## C3H9ClOPdS (space group P21/c, #14)
ML-r²SCAN+rVV10 results
effective mass of electrons: 5.3 m_0

## Sn2TeS4 (space group I4/m)
ML-HSE06 with spin-orbit coupling where it matters, over all directions results
effective mass of electrons: 0.35 m_0